Values estimated by a neural network for real and hypothetical materials (not calculations)

Crystal & Space group & System & Theory & Remark & Result \\
\hline
Dy2InC2 & I4/mmm & (211) surface & ML-PBEsol & - & workfunction 3.20 eV \\
Hf3Fe6Al2 & Im-3m & neutral iron vacancy (V_Fe), in the iron-rich limit & ML-r2SCAN & - & ΔE_f 1.87 eV \\
In0.0625Al0.9375N/In0.125Al0.625Ga0.25N on AlN(10−10) & - & - & ML-HSE06 with spin–orbit coupling & this method failed a lab check & VBM of In0.0625Al0.9375N relative to In0.125Al0.625Ga0.25N -0.45 eV \\
Pt2Te3(0001) (R-3m)/BaZnF4(010) (Cmc2_1) & - & - & ML-r2SCAN+rVV10 & this method failed a lab check & work of separation 0.29 J m-2 \\
Be4B on top of InAlP2(001) & - & - & ML-r2SCAN with HSE06 band edges & this method failed a lab check & Φ_Bn 0.88 eV \\
MgHf3S6 & C2/m & (110) facet & ML-r2SCAN+rVV10 & - & workfunction 4.08 eV \\
Ba3Ti3Hg2Pb2O15 & P1 & (1-31) facet, from the bulk band edges & ML-HSE06 & - & IP 6.67 eV \\
HfO2(110) (Fm-3m) with a DyH2(110) (Fm-3m) overlayer & - & - & ML-r2SCAN+rVV10 with HSE06 band edges & this method failed a lab check; 4f levels left out & Φ_Bn 1.11 eV \\
NiAu6Zn2 & C2/m & - & ML-r2SCAN & - & ω_p 6.27 eV \\
Li3P & P6_3/mmc & phosphorus vacancy (V_P) & ML-r2SCAN+rVV10 with HSE06 band edges & further charges may be stable & (+1/0) level relative to the valence band maximum 1.48 eV \\
RbZn2VMoO8 & P-1 & - & ML-r2SCAN & - & CBM effective mass 13.7 m_e \\
Ti3C2Cl2 contact to 1L SnO & - & - & ML-r2SCAN+rVV10 with HSE06 band edges & this method failed a lab check & Φ_Bn 2.50 eV \\
a-Sc0.59Ge0.41O1.71 & - & - & ML-r2SCAN & a learned potential made the glass & energy of formation (E_form) -2.92 eV per atom \\
Ba3Ca6MgPb2S12 & I4/mmm & - & ML-r2SCAN and r2SCAN+rVV10 & - & ε(0) 26.1 \\
NaAgRe2O8 & I-4 & - & ML-r2SCAN & - & r2SCAN-calculated ε_inf 3.68 \\
Cs2CrRhS4 & C2/c & (001) facet & ML-r2SCAN+rVV10 & - & IP 3.22 eV \\